Calculated results with some random noise added

* HfZrO4 (space group Pc), first-neighbour pair formed by one Sc atom in place of a host Hf atom and substitutional Ga on the Hf site, an ordered alloy: approximate HSE06 binding energy at E_F = mid-gap -0.03 eV
* monoclinic HfO2, niobium in place of one hafnium atom next to zirconium at a hafnium site: approximate HSE06 binding energy at E_F = the host's own trapped hole's level 0.06 eV
* SiC, Ca interstitial with charge +2, 4H: approximate HSE06 migration barrier (within the (0 0 1) plane) 2.98 eV
* B1 MgO, Al on the Mg site next to substitutional F on the O sublattice: approximate HSE06 binding energy (positive if they attract) (Al_Mg(+1) + F_O(+1) → Al_Mg–F_O(+2)) -0.96 eV
* Sc2O3, -1 state of vacancy-mediated N_O (V_O partner), bixbyite: approximate r2SCAN migration barrier (in all three dimensions) 3.04 eV
* zircon, ZrSiO4, vacancy on the O site next to a V_Zr vacancy: approximate HSE06 (remark: the host may rearrange around v_O–v_Zr(+3); v_O–v_Zr(+3) may not be converged; the host may rearrange around v_Zr(+1); a lower state of v_Zr(+1) may be missing) binding energy for v_O(+2) + v_Zr(+1) → v_O–v_Zr(+3) 2.02 eV
* crystalline InGaZnO4, with Ga and Zn ordered in rows, Al substituting for Ga next to a V_Zn vacancy: approximate HSE06 (remark: the host may rearrange around Al_Ga–v_Zn(0); Al_Ga–v_Zn can rearrange into a lower defect; the host may rearrange around v_Zn(0)) charge-neutral pair binding energy -0.11 eV
* Rh (space group Fm-3m), vacancy-mediated Pd diffusion, fcc, on Rh's site, paired with a vacancy of Rh: approximate r2SCAN kinetic barrier to long-range diffusion (in all three dimensions) 2.44 eV
* w-AlN, nearest-neighbor pair of Si replacing an Al atom and Li replacing an Al atom: approximate HSE06 pair binding energy for a Fermi level at mid-gap 1.05 eV
* wurtzite GaN (space group P63mc), B at a site normally held by Ga next to a single Sc atom replacing Ga: approximate HSE06 fixed-charge binding energy for B_Ga(0) + Sc_Ga(0) → B_Ga–Sc_Ga(0) -0.19 eV
* cubic Y2O3 (space group Ia-3), zirconium replacing an yttrium atom beside hafnium in place of one yttrium atom: approximate HSE06 energy released by the reaction Hf_Y(0) + Zr_Y(0) → Hf_Y–Zr_Y(0) 0.21 eV
* CaF2 (space group Fm-3m), V_Ca-F_i complex: approximate HSE06 (remark: v_Ca–F_i(-3) may not be converged) binding energy with the Fermi level at mid-gap -1.25 eV
* germanium, gallium replacing a germanium atom next to an oxygen interstitial: approximate HSE06 binding energy evaluated at mid-gap 0.09 eV
* monoclinic ZrO2, C_O-Sr_Zr complex: approximate HSE06 complex binding energy for total charge 0 1.58 eV
* α-Al2O3 (space group R-3c), C at a site normally held by O adjacent to the O monovacancy: approximate HSE06 binding energy for all-neutral constituents 1.15 eV
* wurtzite BeO, Br on interstitial sites carrying total charge -1: approximate r2SCAN energy barrier for diffusion (excluding formation) (in all three dimensions) 2.95 eV